CaAgAuSnSe<sub>4</sub> in C2, 300 K; ML-r²SCAN+rVV10; isotopically pure lattice thermal conductivity: 0.5 W m⁻¹ K⁻¹
Hf6Ti4PbO21 in P-4; ML-r²SCAN; direction-averaged phonon thermal conductivity of the isotopically pure crystal at 300 K from the Boltzmann transport equation with r2SCAN: 2.1 W m⁻¹ K⁻¹
LaRhTeO<sub>6</sub> in P312, temperature: 300; ML-r²SCAN+rVV10; direction-averaged phonon thermal conductivity of the isotopically pure crystal at 300 K from the Boltzmann transport equation with r2SCAN: 9 W m⁻¹ K⁻¹
ScTaO<sub>3</sub> in P4<sub>2</sub>/m; ML-r²SCAN; direction-averaged phonon thermal conductivity of the isotopically pure crystal at 300 K from the Boltzmann transport equation with r2SCAN: 9 W m⁻¹ K⁻¹
NaZn<sub>4</sub>P<sub>3</sub> in R-3m, 300 K; ML-r²SCAN; isotopically pure lattice thermal conductivity: 2.0 W m⁻¹ K⁻¹
LaBiO<sub>2</sub>Se in P2<sub>1</sub>/m, 300 K; ML-r²SCAN; isotopically pure lattice thermal conductivity: 2.9 W m⁻¹ K⁻¹
Li<sub>2</sub>V<sub>4</sub>O<sub>11</sub> in C2, 300 K; ML-r²SCAN; isotopically pure lattice thermal conductivity: 1.7 W m⁻¹ K⁻¹
Ba3Ta4MoO15 in P4/mbm, at 300 K; ML-r²SCAN+U; isotopically pure lattice thermal conductivity: 6 W m⁻¹ K⁻¹
RaMn(PO<sub>4</sub>)<sub>2</sub> in C2/m, 300 K; ML-r²SCAN+U; isotopically pure lattice thermal conductivity: 3 W m⁻¹ K⁻¹
AuScSe<sub>2</sub> in C2/c, temperature: 300; ML-r²SCAN; direction-averaged phonon thermal conductivity of the isotopically pure crystal at 300 K from the Boltzmann transport equation with r2SCAN: 1.8 W m⁻¹ K⁻¹
La₃ZnTiS₇ in P6₃, temperature: 300; ML-r²SCAN; direction-averaged phonon thermal conductivity of the isotopically pure crystal at 300 K from the Boltzmann transport equation with r2SCAN: 1.4 W m⁻¹ K⁻¹
Ba<sub>3</sub>Al<sub>12</sub>S<sub>20</sub> in Pm, 300 K; ML-r²SCAN; isotopically pure lattice thermal conductivity: 1.0 W m⁻¹ K⁻¹
LiCaN in P6<sub>3</sub>/mmc, 300 K; ML-r²SCAN; isotopically pure lattice thermal conductivity: 10 W m⁻¹ K⁻¹
Cs<sub>5</sub>GeAs<sub>2</sub>P in P2<sub>1</sub>/c; ML-r²SCAN+rVV10; direction-averaged phonon thermal conductivity of the isotopically pure crystal at 300 K from the Boltzmann transport equation with r2SCAN: 0.3 W m⁻¹ K⁻¹
Rb<sub>2</sub>ZnO<sub>2</sub> in Immm, temperature: 300; ML-r²SCAN; direction-averaged phonon thermal conductivity of the isotopically pure crystal at 300 K from the Boltzmann transport equation with r2SCAN: 1.8 W m⁻¹ K⁻¹
yttrium orthoscandate (YScO<sub>3</sub>) in P6<sub>3</sub>cm, 300 K; ML-r²SCAN; isotopically pure lattice thermal conductivity: 11 W m⁻¹ K⁻¹